Surrogate-model predictions

crystal  method  remark  work of separation [J/m²]
Ge(110) on CoF2(100)  ML-r2SCAN+rVV10  -  0.95
P6/mmm YSi2(10-10) on P-3m1 Li2CeP2(10-11)  ML-r2SCAN+rVV10  this method failed a lab check: work of separation  1